Al0.0625Ga0.9375As0.0625Sb0.9375/In0.5Al0.5As0.625Sb0.375 heterojunction, (110) orientation, at the in-plane lattice constant of GaSb by ML-HSE06 + SOC (remark: this method failed a lab check) => electron barrier from the first layer into the second -0.2 eV
amorphous Sb10Se62Si16Te12 by an ML model of a learned potential => density 4.1 g/cm³
Bi in R-3m, rhombohedral, dilute solid solution of lanthanum by ML-r2SCAN+rVV10 => heat of solution from its element -1.3 eV
LiScAu in Cmcm by ML-DFT-r2SCAN => phonon-limited resistivity at 300 K 41 μΩ cm
crystalline Ir3Ag electrode on HfSiO4 by ML-DFT-r2SCAN (remark: a learned potential made the glass) => unrelaxed work of separation 0.8 J/m²
NbC (100)/α-In2Se3 monolayer (octahedral In down) contact by ML-r2SCAN+rVV10 with HSE06 band edges (remark: this method failed a lab check) => electron barrier -0.5 eV
ZnSiN2 (100) covered by BaMg2As2 (0001) by ML-r2SCAN+rVV10 with HSE06 band edges => valence offset (film less substrate) 1.3 eV
amorphous La0.68Hf0.18Ge0.14O1.66 by ML-r2SCAN+rVV10 (remark: a learned potential made the glass) => density 6.6 g/cm³
Tl3USe4 in P2/c by ML-DFT-HSE06 => electronic permittivity 9
BO2SY in Cmc2_1, orthorhombic, at T = 300 K by ML-DFT-r2SCAN => isotopically pure lattice thermal conductivity 5 W/(m K)
C7H15ClN2O in P21, (10-1) surface, from the bulk band edges by ML-DFT-HSE06 => ionization energy 6.8 eV
La4Mn3Sc2Zn18 in P-3m1, trigonal by ML-DFT-r2SCAN => plasma frequency 2.3 eV
AlHf11N4Sb3 in Cmcm, orthorhombic by ML-DFT-r2SCAN => shear modulus 73 GPa
CsO5PY in Pnma, orthorhombic by ML-r2SCAN+U => hole mass 7 m_e
C17H17ClN2O3 in P-1 by ML-r2SCAN+rVV10 and HSE06 => electronic permittivity 3.0
Ge2MnO9SnTe in P321, trigonal by ML-DFT-HSE06 => estimated band gap 2.3 eV